Estimates for ideal, clean interfaces

Compound & Method & Remark & Ideal work of separation [J m-2] \\
\hline
Fm-3m ThN(111) on Pm-3m PdCu3(100) & ML-predicted r2SCAN+rVV10 & - & 3.65 \\
NbRh3(110) [Pm-3m] on Nb2C(011) [Pnma] & ML-predicted r2SCAN+rVV10 & - & 3.77 \\
Co(110) [Fm-3m] on MgRh2O4(110) [Fd-3m] & ML-predicted r2SCAN+rVV10 & this method failed a lab check: work of separation & 2.79 \\
SiC(110) [F-43m] on Cu2SiS3(010) [Cc] & ML-predicted r2SCAN+rVV10 & - & 2.1 \\